Estimated by a model fitted to DFT

beta-gallium oxide in C2/m, Mo(Ga)-C(O) by surrogate HSE06 hybrid DFT → binding energy (positive if they attract) (C_O(0) + Mo_Ga(+1) → C_O–Mo_Ga(+1)) 0.66 eV
Al2O3 in R-3c, Ta migration by the vacancy mechanism, corundum, on Al's site, paired with a vacancy of Al, charge -3 by ML-predicted r2SCAN meta-GGA → migration barrier 2.83 eV
4H-silicon carbide in P6_3mc, pair made of a vanadium interstitial and a Sc atom occupying a Si lattice site by ML-HSE06 hybrid DFT → binding energy (positive if they attract) (Fermi level at mid-gap) 1.5 eV
baddeleyite-type hafnium oxide, K(i)-Si(Hf) by surrogate HSE06 hybrid DFT (remark: shallow levels aren't counted) → transition level above valence band (0/-1) 4.69 eV
Si (silicon), F(i)-Cr(i) by ML-HSE06 hybrid DFT → binding energy (positive if they attract) (Cr_i(+1) + F_i(+1) → Cr_i–F_i(+2)) -0.07 eV
GaN (gallium nitride), Li(i)-Li(i) by surrogate HSE06 hybrid DFT → binding energy (positive if they attract) (Fermi level at the valence band's top) -0.29 eV